Q: What does ML-DFT (r2SCAN) give for trigonal Ba₂Er₂O₄(CO₃) (P-3m1)?
A: The calculated density is 7.0 g cm⁻³.